| formula | space group | system | method | remark | result |
|---|---|---|---|---|---|
| BaTm$_{4}$S$_{7}$ | Pmn2$_{1}$, orthorhombic | S$_\text{i}$, optimal growth conditions for forming the defect | ML-r2SCAN with HSE06 band edges | further charges may be stable | formation energy (E$_{F}$ = E$_{g}$/2) 1.2 eV |
| titanium trisulfide | P2$_{1}$/m, monoclinic | Cl$_\text{S}$, optimal growth conditions for forming the defect | ML-r2SCAN+rVV10 with HSE06 band edges | further charges may be stable | formation energy (E$_{F}$ = E$_{g}$/2) 0.7 eV |
| ordered ZnSn$_{0.5}$Si$_{0.5}$P$_{2}$ | I$\bar{4}$, tetragonal | Ir$_\text{Si}$ | an ML model of the study of a defect (r2SCAN, against HSE06's band edges) | further charges may be stable | ΔH$_{f}$ of the defect at E$_{F}$ = E$_{VBM}$ + E$_{g}$/2 in its most favorable growth limit 2.6 eV |
| FrTaO3 | P21/c | interstitial Fr, in the growth that favours it most | ML-r2SCAN with HSE06 band edges | further charges may be stable | formation energy (E$_{F}$ = E$_{g}$/2) 0.5 eV |
| Al$_{2}$Se$_{2}$S | I4$_{1}$md, tetragonal | V$_\text{S}$, optimal growth conditions for forming the defect | ML-r2SCAN+rVV10 with HSE06 band edges | further charges may be stable | formation energy (E$_{F}$ = E$_{g}$/2) 1.7 eV |
| calcium magnesium silicide | Pnma, orthorhombic | Sr$_\text{Ca}$, optimal growth conditions for forming the defect | ML-r2SCAN with HSE06 band edges | further charges may be stable | formation energy (E$_{F}$ = E$_{g}$/2) 0.1 eV |
| La3SnO6 | R-3 | interstitial H | an ML model of the study of a defect (r2SCAN, against HSE06's band edges) | further charges may be stable | ΔH$_{f}$ of the defect at E$_{F}$ = E$_{VBM}$ + E$_{g}$/2 in its most favorable growth limit 0.7 eV |
| ordered Mg$_{0.25}$Hg$_{0.5}$Zn$_{0.25}$Te | I$\bar{4}$, tetragonal | Cr$_\text{Mg}$, optimal growth conditions for forming the defect | ML-r2SCAN+rVV10 with HSE06 band edges | further charges may be stable | formation energy (E$_{F}$ = E$_{g}$/2) 0.9 eV |
| MgZnTe2 | I-42d | C on Te's site, in the growth that favours it most | ML-r2SCAN+rVV10 with HSE06 band edges | further charges may be stable | formation energy (E$_{F}$ = E$_{g}$/2) 3.2 eV |
| Au3Fr2GaSe6 | C2 | Fr on Au's site, in the growth that favours it most | ML-r2SCAN with HSE06 band edges | further charges may be stable | formation energy (E$_{F}$ = E$_{g}$/2) 1.4 eV |
| HgBe7Te8 | P-42m | interstitial Cs | an ML model of the study of a defect (r2SCAN, against HSE06's band edges) | further charges may be stable | ΔH$_{f}$ of the defect at E$_{F}$ = E$_{VBM}$ + E$_{g}$/2 in its most favorable growth limit 4.4 eV |
| Ta$_{4}$Co$_{5}$As$_{5}$ | I$\bar{4}$, tetragonal | O$_\text{As}$, optimal growth conditions for forming the defect | ML-r2SCAN with HSE06 band edges | further charges may be stable | formation energy (E$_{F}$ = E$_{g}$/2) 5.2 eV |
| LuNbO4 | P2/c | Lu vacancy, in the growth that favours it most | ML-r2SCAN with HSE06 band edges | further charges may be stable | formation energy (E$_{F}$ = E$_{g}$/2) 2.6 eV |
| ordered In$_{0.5}$Ga$_{0.5}$P | P$\bar{4}$m2, tetragonal | Si$_\text{P}$, optimal growth conditions for forming the defect | ML-r2SCAN with HSE06 band edges | further charges may be stable | formation energy (E$_{F}$ = E$_{g}$/2) 0.8 eV |
| Hf3WN6 | R3 | Mg on N's site, in the growth that favours it most | ML-r2SCAN with HSE06 band edges | further charges may be stable | formation energy (E$_{F}$ = E$_{g}$/2) 2.9 eV |
| antimony trisulfide | Pnma, orthorhombic | V$_\text{Sb}$, optimal growth conditions for forming the defect | ML-r2SCAN+rVV10 with HSE06 band edges | further charges may be stable | formation energy (E$_{F}$ = E$_{g}$/2) 0.6 eV |